To the reader: each result here is what a machine-learned model estimates the named functional would give, not a calculation or measurement. Some random noise has been added.

Our surrogate r2SCAN estimate of the segregation energy per dopant atom for the Na_i defect at the interface that Si(001) forms with Na (remark: an idealized interface) is about -0.88 eV.
In the case of a layer of RuAl(110) on a substrate of YB2(10-11) (aluminium diboride structure) with an amount of S equivalent to 3/4 ML sandwiched between them (remark: this method has passed no lab check, and failed one on pairs that react), the relaxed separation energy per unit area from surrogate r2SCAN+rVV10 is about 1.9 J/m².
With the surrogate HSE06 functional, the trapping energy (energy released when the neutral cluster binds one more neutral interstitial) for an extra Ru atom between lattice sites added to a vacancy with two S on neighbouring lattice sites in germanium works out to about 2.7 eV.
For Ca-ended CaSnO3(010) (orthorhombic perovskite structure) coated with Ag(111), with B at a coverage of 1/2 ML at the boundary (remark: this method failed a lab check: a work of adhesion's change between two substrates), surrogate r2SCAN+rVV10 gives the relaxed interfacial work of separation as about 1.6 J/m².
For the nearest-neighbour configuration of Zr at an interstitial site and Ta occupying one W site in bulk 2H-WSe2, the surrogate HSE06 binding energy (energy released when two neutral defects form a neutral pair) is 1.58 eV.
The surrogate r2SCAN number for the relaxed work of separation (cost per unit area of detaching the film, with the impurity on the more favourable face) of the In(101)/Ta-ended tungsten carbide-type TaN(0001) interface with 4.5 atoms/nm² of S (remark: not checked against measurements) is 1.7 J/m².
With the surrogate HSE06 functional, the binding energy (cost of moving the two defects far apart, all species neutral) for the first-neighbour pair formed by interstitial Pd and Y substituting for Be in BeO works out to 1.20 eV.
What does surrogate r2SCAN give for the bulk-to-interface segregation energy of the Fe interstitial placed at the Hf5Ge3-on-Si(111) interface (remark: an idealized interface)? -2.7 eV.
With exchange and correlation described by surrogate r2SCAN, the best-site segregation energy for a single Mn interstitial at the boundary between Si(111) and a film of Au (fcc) (remark: an idealized interface) is -1.2 eV.
